Properties predicted by machine learning

formula, space group, functional, elastic constant C13 [GPa]
SrCdSe2O6, Pmc21, ML-r²SCAN, 37
Mg32Mn7PdS24, Cm, ML-r²SCAN+rVV10, 40
C22H17O, C2, ML-r²SCAN+rVV10, 7
CaAg8Ni2, C2/m, ML-r²SCAN, 68
MgCd2Te3, Imm2, ML-r²SCAN+rVV10 and r²SCAN, 35
Cs4RhO5, I4, ML-r²SCAN, 21
Y4RuTeS2, P2/m, ML-r²SCAN, 56
CuMgCd2Te4, I-42m, ML-r²SCAN, 39
ordered Sn0.25Si0.75O2, Immm, ML-r²SCAN, 148
Mn2GaGd3O8, R-3m, ML-r²SCAN+U, 94
MgPd2Te, Cmcm, ML-r²SCAN, 75
La2Pt6PdSn, R-3m, ML-r²SCAN, 108
NiInVF6, C2, ML-r²SCAN+U, 27
LaY2Pd2Al7, R-3m, ML-r²SCAN, 58
Sr4Re3Ge4As2Ru4N4, Pm, ML-r²SCAN, 73
Li3SmSb2, P-3m1, ML-r²SCAN, 18
Sc6ZnAs2PdRh5, I4/mmm, ML-r²SCAN, 106
Rb2AgSb, Cmcm, ML-r²SCAN+rVV10, 11
NaSc(SeO3)2, Pna21, ML-r²SCAN, 27
Sr3VMn2Ti2O12, C2/m, ML-r²SCAN+U, 108
Mg12ZrIn5Ag3, P-62m, ML-r²SCAN, 34
Ti3SnN, Cmcm, ML-r²SCAN, 104
Hf7H13NdIr2O12, P21, ML-r²SCAN+rVV10, 96
Zr4SnGe, P4/mcc, ML-r²SCAN, 74